Mo(La) alloy at 850 K by ML-DFT-r2SCAN => grain-boundary segregation free energy ΔG_seg -2.1 eV
amorphous Si–As–Se (21 at.% Si, 22 at.% As and 57 at.% Se) by ML-r²SCAN+rVV10 (remark: a learned potential made the glass) => formation energy per atom -0.2 eV/atom